These calculated values have been blurred a little, so none is exact

Crystal  System  Theory  Remark  Pairing energy (positive if bound) for E_F at midgap [eV]
m-hafnium oxide  Si–N complex (Si_Hf–N_i)  approximate HSE06  N_i can rearrange into a lower defect  1.67